Rh2Si2O7 in Fd-3m, #227, O(i) center by ML-r2SCAN with HSE06 band edges (remark: further charges may be stable) → transition level above valence band (+1/0) 0.73 eV
2H ε-GaSe, Cl(Se) center by ML-r2SCAN+rVV10 with HSE06 band edges (remark: further charges may be stable) → transition level above valence band (+1/0) 1.14 eV
Ba5SnTe6 in C2/m, #12, Ge(Ba) center by ML-hybrid DFT (HSE06) (remark: further charges may be stable) → transition level above valence band (+1/0) 0.32 eV
GeTa2O6 in P1, #1, H(i) center by ML-hybrid DFT (HSE06) (remark: further charges may be stable) → transition level above valence band (+1/0) 2.77 eV
Sr3SeO2 in P-3m1, #164, La(Sr) center by ML-r2SCAN with HSE06 band edges (remark: further charges may be stable) → transition level above valence band (+1/0) 3.46 eV
NbO(AsO4) in P4/n, Rh on Nb's site by ML-r2SCAN with HSE06 band edges (remark: further charges may be stable) → transition level above valence band (+1/0) 1.52 eV
HfMo2O8 in C2/c, #15, F(O) center by ML-r2SCAN with HSE06 band edges (remark: further charges may be stable) → transition level above valence band (+1/0) 3.35 eV
CoSbO4 in C2/m, #12, Ca(Sb) center by ML-hybrid DFT (HSE06) (remark: further charges may be stable) → transition level above valence band (+1/0) 0.69 eV
K2AuP in Cmcm, Sm on Au's site by ML-r2SCAN+rVV10 with HSE06 band edges (remark: further charges may be stable; 4f levels left out) → transition level above valence band (+1/0) 0.89 eV
MgZn2S3 in Imm2, #44, S(Zn) center by ML-r2SCAN with HSE06 band edges (remark: further charges may be stable) → transition level above valence band (+1/0) 0.82 eV
Ba3Ta6Si4O26 in P-62m, #189, Ta(Si) center by ML-hybrid DFT (HSE06) (remark: further charges may be stable) → transition level above valence band (+1/0) 4.64 eV
Y4Si2O7S3 in I41/amd, Mn on Y's site by ML-r2SCAN with HSE06 band edges (remark: further charges may be stable) → transition level above valence band (+1/0) 0.55 eV
CuSCN in R3m, #160, C(i) center by ML-r2SCAN with HSE06 band edges (remark: further charges may be stable) → transition level above valence band (+1/0) 0.50 eV
NbS3 in P2_1/c, #14, Br(S) center by ML-hybrid DFT (HSE06) (remark: further charges may be stable) → transition level above valence band (+1/0) 0.33 eV
Ca3RhO6 in R-3, #148, As(Ca) center by ML-DD-RSH-CAM (remark: further charges may be stable) → transition level above valence band (+1/0) 2.25 eV
Li4WS5 in P-1, interstitial S by ML-hybrid DFT (HSE06) (remark: further charges may be stable) → transition level above valence band (+1/0) 0.74 eV
SrTeSe2 in Pm, #6, Cl(Se) center by ML-DD-RSH-CAM (remark: further charges may be stable) → transition level above valence band (+1/0) 0.96 eV
In7TlO12 in C2/c, #15, Sn(Tl) center by ML-r2SCAN with HSE06 band edges (remark: further charges may be stable) → transition level above valence band (+1/0) 2.19 eV
BaCaSe2 in P-1, #2, V(Se) center by ML-DD-RSH-CAM (remark: further charges may be stable) → transition level above valence band (+1/0) 3.04 eV
CdInPSe in R3m, #160, H(i) center by ML-hybrid DFT (HSE06) (remark: further charges may be stable) → transition level above valence band (+1/0) 1.36 eV
Sr2SnO4 in I4/mmm, O vacancy by ML-r2SCAN with HSE06 band edges (remark: further charges may be stable) → transition level above valence band (+1/0) 2.82 eV
Ba2SrBi2 in P-3m1, Bi vacancy by ML-DD-RSH-CAM (remark: further charges may be stable) → transition level above valence band (+1/0) 0.84 eV
Li5Hf2CuGe2O11 in P-1, #2, Cu(i) center by ML-hybrid DFT (HSE06) (remark: further charges may be stable) → transition level above valence band (+1/0) 2.61 eV
SrTaF7 in Pa-3, #205, O(F) center by ML-r2SCAN with HSE06 band edges (remark: further charges may be stable) → transition level above valence band (+1/0) 1.88 eV